Calculated results with some random noise added

HfZrO4 (Pc), complex of substitutional Sr on the Hf sublattice and Ti substituting for Hf, an ordered alloy; approximate HSE06; energy of the -3/-4 transition above the valence band top: 5.42 eV
HfO2 (Pca21), N_O-Sc_Hf pair; approximate HSE06 (remark: the host may rearrange around N_O–Sc_Hf(+4); N_O–Sc_Hf(+4) may not be converged); +4/+3 charge-state transition energy above the VBM: 0.82 eV
α-Al2O3, C in place of one Al atom paired with substitutional N on the O sublattice; approximate HSE06 (remark: C_Al–N_O(+4) has rearranged away from the named sites; N_O(+4) may not be converged); binding energy evaluated at the valence band's top: 1.76 eV